{"compound": "spinel Mg₂GeO₄ (110) with an orthorhombic Sr₃As₄ (110) overlayer", "method": "ML-r2SCAN+rVV10", "remark": "this method failed a lab check", "work of separation [J/m²]": 1.69}
{"compound": "rhombohedral GaF₃ (01-12) with a hexagonal InGaO₃ (0001) overlayer", "method": "ML-r2SCAN+rVV10", "remark": "this method failed a lab check", "work of separation [J/m²]": 1.38}
{"compound": "rock-salt MgO (100) with a tetragonal NbAs (101) overlayer", "method": "ML-r2SCAN+rVV10", "remark": "this method failed a lab check", "work of separation [J/m²]": 0.72}
{"compound": "NaCl-type TbTe (100) with a zinc-blende BeTe (110) overlayer", "method": "ML-r2SCAN+rVV10", "remark": "this method failed a lab check", "work of separation [J/m²]": 0.61}
{"compound": "I-42d ZnSnAs2(100) on P63/mmc MoTe2(0001), fit 2", "method": "ML-r2SCAN+rVV10", "remark": "this method failed a lab check", "work of separation [J/m²]": 0.29}
{"compound": "trigonal HfSe₂ (0001) with a tetragonal TaMoN (001) overlayer", "method": "ML-r2SCAN+rVV10", "remark": "this method failed a lab check", "work of separation [J/m²]": 1.00}
{"compound": "Fm-3m InTe(110) on C2/m Pt3Si(10-1)", "method": "ML-r2SCAN+rVV10", "remark": "this method failed a lab check", "work of separation [J/m²]": 1.76}
{"compound": "CsCl-type TbZn (110) with an α-Al (111) overlayer, lattice match 3", "method": "ML-r2SCAN+rVV10", "remark": "this method failed a lab check", "work of separation [J/m²]": 2.20}
{"compound": "orthorhombic In₄Te₃ (100) with an α-Ti₃AlC₂ (0001) overlayer", "method": "ML-r2SCAN+rVV10", "remark": "this method failed a lab check", "work of separation [J/m²]": 2.72}
{"compound": "tetragonal NbP (001) with a cubic ThN (100) overlayer", "method": "ML-r2SCAN+rVV10", "remark": "this method failed a lab check", "work of separation [J/m²]": 2.99}
{"compound": "α-SnWO₄ (010) with an orthorhombic Ru₂Si (010) overlayer", "method": "ML-r2SCAN+rVV10", "remark": "this method failed a lab check", "work of separation [J/m²]": 1.13}
{"compound": "orthorhombic SrCaGe (001) with a hexagonal MoSe₂ (0001) overlayer", "method": "ML-r2SCAN+rVV10", "remark": "this method failed a lab check", "work of separation [J/m²]": 0.65}
{"compound": "C2/m Ni3Sn4(001) on I4/mmm Sr3Ti2O7(001)", "method": "ML-r2SCAN+rVV10", "remark": "this method failed a lab check", "work of separation [J/m²]": 0.90}
{"compound": "P42/mnm IrO2(110) on Pnma LaScO3(100)", "method": "ML-r2SCAN+rVV10", "remark": "this method failed a lab check", "work of separation [J/m²]": 2.57}
{"compound": "tetragonal BaTe₂ (112) with a hexagonal NbSe₂ (0001) overlayer", "method": "ML-r2SCAN+rVV10", "remark": "this method failed a lab check", "work of separation [J/m²]": 0.59}
{"compound": "perovskite YScO₃ (100) with a tetragonal Cu₂CdSnS₄ (001) overlayer", "method": "ML-r2SCAN+rVV10", "remark": "this method failed a lab check", "work of separation [J/m²]": 0.71}